Estimated by a model fitted to DFT

With ML-HSE06, we obtain for substitutional Nb on the Ga site complexed with substitutional Ge on the Ga site in hexagonal GaN (remark: shallow levels aren't counted) a (2+/+) level relative to the valence band maximum of 2.23 eV. With ML-predicted HSE06, we obtain for substitutional Sr on the La site complexed with substitutional Li on the Al site in rhombohedral LaAlO3 (space group No. 167) (remark: shallow levels aren't counted) a (2+/+) level relative to the valence band maximum of 0.08 eV. With ML-estimated HSE06, we obtain for substitutional Se on the O site complexed with substitutional P on the Ge site in alpha-quartz GeO2 (remark: shallow levels aren't counted) a (2+/+) level relative to the valence band maximum of 0.63 eV. With surrogate r2SCAN, we obtain for migration of the Cr interstitial in garnet Y3Al5O12 (+2 charge state) a migration barrier of 0.9 eV. Calculations on interstitial Na complexed with substitutional Ca on the Al site in wurtzite AlN (space group No. 186) with ML-estimated HSE06 yield an Eb (> 0 is attractive) for Ca_Al⁰ + Na_i⁺ → (Ca_Al-Na_i)⁺ of 0.41 eV. Calculations on diffusion of Sc-site Ta via Sc vacancies in bixbyite Sc2O3 (-1 charge state) with ML-predicted r2SCAN yield a migration barrier of 3.38 eV. Calculations on diffusion of As-site Cl via As vacancies in zincblende GaAs (+3 charge state) with ML-HSE06 yield a migration barrier of 2.34 eV. Calculations on interstitial H complexed with substitutional La on the Si site in beta-Si3N4 with estimated HSE06 yield an Eb (> 0 is attractive) for neutral pair from neutral constituents of 4.37 eV. Calculations on Zn migration by the vacancy mechanism in SiC (space group P63mc) (4H, on Si's site, paired with a vacancy of Si, charge -3) with ML-predicted r2SCAN yield a migration barrier of 3.28 eV. Calculations on a Si antisite on the Hf site complexed with substitutional Cu on the Si site in hafnon (HfSiO4) with surrogate HSE06 (remark: shallow levels aren't counted) yield a (2+/+) level relative to the valence band maximum of 0.22 eV. Calculations on Se on S's site next to Sn on Mo's site in 2H-MoS2 (space group P63/mmc) with ML-predicted HSE06 yield an Eb (> 0 is attractive) for Se_S⁰ + Sn_Mo²⁻ → (Se_S-Sn_Mo)²⁻ of -0.05 eV. Calculations on Li on Ga's site next to interstitial Cr in beta-Ga2O3 (space group C2/m) with estimated HSE06 yield an Eb (> 0 is attractive) for Li_Ga⁻ + Cr_i³⁺ → (Li_Ga-Cr_i)²⁺ of 3.28 eV. Calculations on substitutional Cd on the Al site complexed with substitutional As on the Al site in alpha-Al2O3 (space group No. 167) with ML-estimated HSE06 yield an Eb (> 0 is attractive) for As_Al²⁺ + Cd_Al⁰ → (As_Al-Cd_Al)²⁺ of 0.26 eV. With ML-estimated HSE06, we obtain for substitutional W on the Zr site complexed with substitutional Ca on the Hf site in HfZrO4 (space group No. 7) (an ordered alloy) an Eb (> 0 is attractive) for n-type limit, EF = Ec of -0.81 eV. With ML-estimated HSE06, we obtain for In on La's site next to Y on La's site in hexagonal La2O3 (space group P-3m1) (remark: shallow levels aren't counted) a (0/2-) level's depth below the conduction band minimum of 0.64 eV. With ML-estimated HSE06, we obtain for In on Hf's site next to Y on Hf's site in monoclinic HfO2 (space group P21/c) (remark: shallow levels aren't counted) a (0/2-) level relative to the valence band maximum of 1.13 eV. With surrogate HSE06, we obtain for interstitial Cu complexed with the Si vacancy in low quartz (SiO2) (remark: shallow levels aren't counted) a (2-/3-) level relative to the valence band maximum of 5.64 eV. Calculations on Be on In's site next to Be on In's site in bixbyite In2O3 (space group Ia-3) with estimated HSE06 yield an Eb (> 0 is attractive) for neutral pair from neutral constituents of 0.96 eV. With estimated r2SCAN, we obtain for C migration by the interstitial mechanism in AlAs (space group F-43m) (zinc-blende, charge -1) a migration barrier of 1.01 eV. With ML-estimated r2SCAN, we obtain for migration of the Al interstitial in zincblende ZnSe (-1 charge state) a migration barrier of 0.95 eV. With estimated HSE06, we obtain for substitutional Se on the O site complexed with substitutional Nb on the Zr site in baddeleyite (ZrO2) an Eb (> 0 is attractive) for Nb_Zr⁰ + Se_O⁰ → (Nb_Zr-Se_O)⁰ of 0.34 eV. With ML-HSE06, we obtain for As on Sn's site next to Ta on Sn's site in rutile SnO2 (space group P42/mnm) an Eb (> 0 is attractive) for neutral pair from neutral constituents of 0.91 eV. Calculations on migration of the Te interstitial in zincblende ZnS (+1 charge state) with ML-estimated HSE06 yield a migration barrier of 0.84 eV. With ML-predicted HSE06, we obtain for substitutional Ni on the W site complexed with substitutional Be on the W site in 2H-WSe2 an Eb (> 0 is attractive) for Be_W⁻ + Ni_W⁰ → (Be_W-Ni_W)⁻ of 0.41 eV.